PbHfO₃/SrHfₓSn₁₋ₓO₃ (x = 0.75), strained to PrScO₃ (001)
functional: an ML model of a dielectric-dependent hybrid with spin–orbit coupling
remark: this method failed a lab check
electron barrier from PbHfO₃ into SrHf₀.₇₅Sn₀.₂₅O₃: 1.94 eV